Estimates from a network trained on simulations for materials that may not exist (not simulated directly).

crystalline HfGaC2 on amorphous HfO2 with 2 O/nm² between them by ML-r2SCAN (remark: a learned potential made the glass) -> unrelaxed work of separation 3.44 J/m²
crystalline WZrN2/amorphous ZrO2 gate stack by ML-r2SCAN (remark: a learned potential made the glass) -> unrelaxed work of separation 1.66 J/m²
largely disordered RuZr/amorphous HfO2 gate stack, with 2 interfacial O atoms per nm² by ML-r2SCAN (remark: a learned potential made the glass) -> unrelaxed work of separation 3.95 J/m²
largely disordered LuTi/amorphous HfO2 gate stack, with 4.5 interfacial O atoms per nm² by ML-r2SCAN (remark: a learned potential made the glass) -> unrelaxed work of separation 4.25 J/m²
Cr3Mn/amorphous HfO2 gate stack by ML-r2SCAN (remark: a learned potential made the glass) -> unrelaxed work of separation 3.08 J/m²
CaMn/amorphous HfO2 gate stack by ML-r2SCAN (remark: a learned potential made the glass) -> unrelaxed work of separation 2.76 J/m²
crystalline WZrC2/amorphous HfSiO4 gate stack, with 7 interfacial O atoms per nm² by ML-r2SCAN (remark: a learned potential made the glass) -> unrelaxed work of separation 1.39 J/m²
CuNi/amorphous HfO2 gate stack by ML-r2SCAN (remark: a learned potential made the glass) -> unrelaxed work of separation 1.60 J/m²
Nb3Y/amorphous Al2O3 gate stack, with 7 interfacial O atoms per nm² by ML-r2SCAN (remark: a learned potential made the glass) -> unrelaxed work of separation 2.69 J/m²
Pd3Ba/amorphous Al2O3 gate stack by ML-r2SCAN (remark: a learned potential made the glass) -> unrelaxed work of separation 1.30 J/m²
SbHf on amorphous HfO2 by ML-r2SCAN (remark: a learned potential made the glass) -> unrelaxed work of separation 1.68 J/m²
crystalline NiAlC2/amorphous HfSiO4 gate stack by ML-r2SCAN (remark: a learned potential made the glass) -> unrelaxed work of separation 1.59 J/m²
largely disordered Tl3Ti/amorphous HfSiO4 gate stack, with 7 interfacial O atoms per nm² by ML-r2SCAN (remark: a learned potential made the glass) -> unrelaxed work of separation 1.87 J/m²
Al3W on amorphous SiO2 by ML-r2SCAN (remark: a learned potential made the glass) -> unrelaxed work of separation 0.67 J/m²
Nb3Y/amorphous Al2O3 gate stack, with 4.5 interfacial O atoms per nm² by ML-r2SCAN (remark: a learned potential made the glass) -> unrelaxed work of separation 2.94 J/m²
largely disordered AlPd/amorphous ZrO2 gate stack, with 4.5 interfacial O atoms per nm² by ML-r2SCAN (remark: a learned potential made the glass) -> unrelaxed work of separation 3.98 J/m²
crystalline Hf3AlC4/amorphous HfO2 gate stack, with 7 interfacial O atoms per nm² by ML-r2SCAN (remark: a learned potential made the glass) -> unrelaxed work of separation 2.73 J/m²
YRu/amorphous HfO2 gate stack by ML-r2SCAN (remark: a learned potential made the glass) -> unrelaxed work of separation 3.23 J/m²
CoHf on amorphous HfO2 by ML-r2SCAN (remark: a learned potential made the glass) -> unrelaxed work of separation 3.55 J/m²
largely disordered La3Cr on amorphous ZrO2 by ML-r2SCAN (remark: a learned potential made the glass) -> unrelaxed work of separation 4.21 J/m²
largely disordered NiPd/amorphous HfO2 gate stack by ML-r2SCAN (remark: a learned potential made the glass) -> unrelaxed work of separation 1.52 J/m²
largely disordered Au3Cr/amorphous Al2O3 gate stack by ML-r2SCAN (remark: a learned potential made the glass) -> unrelaxed work of separation 1.13 J/m²
crystalline W3Ru on amorphous HfSiO4 by ML-r2SCAN (remark: a learned potential made the glass) -> unrelaxed work of separation 1.83 J/m²
crystalline TaAg/amorphous HfO2 gate stack, with 4.5 interfacial O atoms per nm² by ML-r2SCAN (remark: a learned potential made the glass) -> unrelaxed work of separation 3.09 J/m²